Predictions of a model fitted to DFT for real and hypothetical materials (not calculations):

Calculations on Mn2MoIn(101) (Imm2) with ML-DFT (r2SCAN) yield a surface energy of 1.60 J/m2.
Calculations on the (31-1) surface of RuGeTe (P21/c) with ML-DFT (r2SCAN) yield a surface energy of 1.13 J/m2.